Machine-learning estimates, not calculations

ML-predicted DFT-HSE06 predicts that the (Ge<sub>Zr</sub>–S<sub>O</sub>) defect complex in monoclinic O<sub>2</sub>Zr has an E<sub>b</sub> (isolated defects minus complex) for Ge<sub>Zr</sub><sup>0</sup> + S<sub>O</sub><sup>2+</sup> -> (Ge<sub>Zr</sub>–S<sub>O</sub>)<sup>2+</sup> of 1.52 eV.

ML-predicted DFT-HSE06 gives the (B<sub>In</sub>–O<sub>i</sub>) defect complex in GaInO<sub>4</sub>Zn [No. 10] (ordered alloy structure) (remark: shallow levels aren't counted) an E(+/0) - E<sub>VBM</sub> of 1.09 eV.

surrogate DFT-HSE06 gives the (C<sub>Y</sub>–Se<sub>O</sub>) defect complex in cubic O<sub>3</sub>Y<sub>2</sub> [No. 206] (remark: shallow levels aren't counted) an E(3+/+) - E<sub>VBM</sub> of 1.37 eV.

ML-estimated DFT-HSE06 predicts that the (Cl<sub>C</sub>–S<sub>C</sub>) defect complex in 4H-CSi has an E<sub>b</sub> (isolated defects minus complex) for Fermi level at the valence band maximum of -2.42 eV.

ML-predicted DFT-HSE06 predicts that the (Be<sub>Ga</sub>–Zr<sub>Ga</sub>) defect complex in wurtzite GaN has an E<sub>b</sub> (isolated defects minus complex) for Be<sub>Ga</sub><sup>-</sup> + Zr<sub>Ga</sub><sup>+</sup> -> (Be<sub>Ga</sub>–Zr<sub>Ga</sub>)<sup>0</sup> of 0.6 eV.

estimated DFT-HSE06 predicts that the (Cl<sub>Te</sub>–Ge<sub>Cd</sub>) defect complex in sphalerite-type CdTe has an E<sub>b</sub> (isolated defects minus complex) for Cl<sub>Te</sub><sup>+</sup> + Ge<sub>Cd</sub><sup>0</sup> -> (Cl<sub>Te</sub>–Ge<sub>Cd</sub>)<sup>+</sup> of 0.67 eV.

estimated DFT-HSE06 gives the (Br<sub>N</sub>–Nb<sub>Al</sub>) defect complex in w-AlN an E<sub>b</sub> (isolated defects minus complex) for Fermi level at the valence band maximum of -1.64 eV.

ML-DFT-HSE06 gives Al on Hf's site next to interstitial N in HfZrO4 [Pc] (an ordered alloy) (remark: shallow levels aren't counted) an E(2+/+) - E<sub>VBM</sub> of 1.71 eV.

ML-predicted DFT-HSE06 gives the (Mo<sub>In</sub>–N<sub>P</sub>) defect complex in zinc-blende InP an E<sub>b</sub> (isolated defects minus complex) for neutral pair from neutral constituents of 0.4 eV.

ML-predicted DFT-HSE06 predicts that a defect pair of boron on the hafnium site and a vanadium interstitial defect in o-HfO<sub>2</sub> [No. 29] has an E<sub>b</sub> (isolated defects minus complex) for neutral pair from neutral constituents of 4.82 eV.

surrogate DFT-HSE06 predicts that the (K<sub>Zr</sub>–V<sub>Zr</sub>) defect complex in zircon (O<sub>4</sub>SiZr) has an E<sub>b</sub> (isolated defects minus complex) for K<sub>Zr</sub><sup>3-</sup> + V<sub>Zr</sub><sup>2-</sup> -> (K<sub>Zr</sub>–V<sub>Zr</sub>)<sup>5-</sup> of -0.13 eV.

ML-predicted DFT-HSE06 gives Se on As's site next to interstitial H in CuAu-I ordered InGaAs2 [P-4m2] (an ordered alloy) (remark: shallow levels aren't counted) an E(2+/0) - E<sub>VBM</sub> of 0.48 eV.

ML-estimated DFT-HSE06 predicts that As on Ge's site next to interstitial C in diamond-cubic Ge [Fd-3m] (remark: shallow levels aren't counted) has an E(0/-) - E<sub>VBM</sub> of 0.61 eV.

surrogate DFT-HSE06 gives the (As<sub>C</sub>–Na<sub>i</sub>) defect complex in cubic diamond (C) an E<sub>b</sub> (isolated defects minus complex) for As<sub>C</sub><sup>0</sup> + Na<sub>i</sub><sup>+</sup> -> (As<sub>C</sub>–Na<sub>i</sub>)<sup>+</sup> of 0.37 eV.

ML-estimated DFT-r2SCAN gives vacancy-mediated selenium diffusion on the oxygen sublattice in HfO<sub>4</sub>Si [No. 141] (zircon-type, q=+2) a migration barrier of 2.88 eV.

ML-predicted DFT-HSE06 predicts that the (P<sub>Zn</sub>–N<sub>i</sub>) defect complex in cubic SZn (remark: shallow levels aren't counted) has an E(0/-) - E<sub>VBM</sub> of 3.05 eV.

ML-DFT-r2SCAN gives germanium diffusing interstitially in SeZn [No. 216] (zinc-blende, q=0) a migration barrier of 0.64 eV.

surrogate DFT-HSE06 gives the (C<sub>Si</sub>–Zr<sub>Si</sub>) defect complex in β-N<sub>4</sub>Si<sub>3</sub> [No. 176] (remark: shallow levels aren't counted) an E(2-/3-) - E<sub>VBM</sub> of 4.93 eV.

ML-estimated DFT-HSE06 predicts that the (B<sub>Al</sub>–Zr<sub>Al</sub>) defect complex in sapphire (Al<sub>2</sub>O<sub>3</sub>) has an E<sub>b</sub> (isolated defects minus complex) for B<sub>Al</sub><sup>2-</sup> + Zr<sub>Al</sub><sup>0</sup> -> (B<sub>Al</sub>–Zr<sub>Al</sub>)<sup>2-</sup> of 1.95 eV.

ML-DFT-HSE06 predicts that a defect pair of a gallium antisite on the antimony site and a vanadium interstitial defect in zinc-blende GaSb has an E<sub>b</sub> (isolated defects minus complex) for Fermi level at the conduction band minimum of 0.82 eV.

estimated DFT-r2SCAN predicts that Ru migration by the vacancy mechanism in Nb [Im-3m] (bcc, on Nb's site, paired with a vacancy of Nb) has a migration barrier of 1.59 eV.

ML-DFT-HSE06 gives the (Al<sub>Zn</sub>–F<sub>Te</sub>) defect complex in zinc-blende TeZn an E<sub>b</sub> (isolated defects minus complex) for Al<sub>Zn</sub><sup>+</sup> + F<sub>Te</sub><sup>-</sup> -> (Al<sub>Zn</sub>–F<sub>Te</sub>)<sup>0</sup> of 0.82 eV.

ML-predicted DFT-HSE06 gives Ag on Mo's site next to interstitial Cr in 2H-MoS2 [P63/mmc] an E<sub>b</sub> (isolated defects minus complex) for Ag<sub>Mo</sub><sup>2-</sup> + Cr<sub>i</sub><sup>+</sup> -> (Ag<sub>Mo</sub>–Cr<sub>i</sub>)<sup>-</sup> of 2.36 eV.

ML-predicted DFT-HSE06 predicts that the (In<sub>La</sub>–V<sub>O</sub>) defect complex in hexagonal La<sub>2</sub>O<sub>3</sub> [No. 164] (remark: shallow levels aren't counted) has an E<sub>CBM</sub> - E(2+/0) of 1.53 eV.

estimated DFT-HSE06 predicts that the (C<sub>O</sub>–F<sub>O</sub>) defect complex in anatase O<sub>2</sub>Ti [No. 141] has an E<sub>b</sub> (isolated defects minus complex) for C<sub>O</sub><sup>4+</sup> + F<sub>O</sub><sup>+</sup> -> (C<sub>O</sub>–F<sub>O</sub>)<sup>5+</sup> of -0.09 eV.

ML-predicted DFT-HSE06 gives the (Cd<sub>Ga</sub>–O<sub>i</sub>) defect complex in β-Ga<sub>2</sub>O<sub>3</sub> [No. 12] an E<sub>b</sub> (isolated defects minus complex) for neutral pair from neutral constituents of 1.25 eV.

ML-estimated DFT-HSE06 gives the (C<sub>O</sub>–Li<sub>i</sub>) defect complex in α-quartz O<sub>2</sub>Si [No. 154] an E<sub>b</sub> (isolated defects minus complex) for neutral pair from neutral constituents of 4.11 eV.

ML-predicted DFT-HSE06 gives the (Be<sub>Sn</sub>–N<sub>O</sub>) defect complex in alpha-OSn [No. 129] an E<sub>b</sub> (isolated defects minus complex) for Be<sub>Sn</sub><sup>0</sup> + N<sub>O</sub><sup>-</sup> + h⁺ -> (Be<sub>Sn</sub>–N<sub>O</sub>)<sup>0</sup> of 0.44 eV.

ML-DFT-r2SCAN gives vacancy-mediated tungsten diffusion on the nitrogen sublattice in NTa [No. 187] (WC-type) a migration barrier of 4.93 eV.

estimated DFT-HSE06 predicts that Sb on Cu's site next to Y on Cu's site in Cu2O [Pn-3m] has an E<sub>b</sub> (isolated defects minus complex) for neutral pair from neutral constituents of 0.45 eV.

ML-DFT-HSE06 gives nitrogen diffusing interstitially in Si [No. 227] (diamond-cubic, q=0) a migration barrier of 1.08 eV.

estimated DFT-r2SCAN gives vacancy-mediated strontium diffusion on the germanium sublattice in GeO<sub>2</sub> [No. 136] (rutile, q=-6) a migration barrier of 2.65 eV.